# Estimates from a network trained on simulations for known or invented materials

1. As2H44C22S2O7 in P21: ML-r2SCAN+rVV10 shifted to the HSE06 gap refractive index at 589 nm for light polarized along c 1.66
2. Ge18H18Br2O10 in P1: ML-r2SCAN+rVV10 shifted to the HSE06 gap direct absorption coefficient at 589 nm 0.0 per μm
3. cubic ZnS(111)B with a Rh(111) overlayer, fit 2: ML-r2SCAN+rVV10 shortest interatomic distance across the interface 2.31 Å
4. Zr-Pd-Zn-Al compound Zr4PdZn2Al in R-3m: ML-DFT (r2SCAN) stiffness coefficient c13 78 GPa